Machine-learning estimates, not calculations

tetragonal SnO, Ta_i migration, q = +1 by surrogate DFT-HSE06 → migration barrier 1.25 eV